At the ML-DD-RSH-CAM level, a chlorine atom occupying an oxygen lattice site (Cl_{O}) in MoO2 (space group R3m) (remark: further charges may be stable) shows a (+/0) level's depth below the conduction band minimum of 0.53 eV.